Machine-learning estimates for real and hypothetical materials:

ML-r2SCAN+D3 run on a-As0.84Ga0.16 (remark: a learned potential made the glass) finished: formation energy = -0.18 eV/atom